Learned estimates of DFT results.

Formula  Symmetry  Case  Functional  Remark  Result
fcc Pt  -  single iridium impurity atom  ML-r2SCAN meta-GGA  -  enthalpy of solution from the pure element 0.1 eV
a-Te0.54Ge0.2Se0.18Sb0.08  -  -  ML-r2SCAN meta-GGA  a learned potential made the glass  static k value 24
(130)-oriented Cr2MnTl2S6 surface  C2/m  -  ML-r2SCAN meta-GGA  -  E_vac − EF 5.1 eV
Fr2PuBr2Cl2O2  P-1  -  ML-r2SCAN+rVV10  -  estimated band-gap energy 1.0 eV